Surrogate-model predictions for real and hypothetical materials (not simulated directly).

ML-r2SCAN meta-GGA run on Ag4 Mg1 Na2 [No. 62], (102) surface finished: WF = 3.13 eV
ML-r2SCAN meta-GGA run on Be1 Hf1 O3 [No. 6] finished: compression modulus = 190 GPa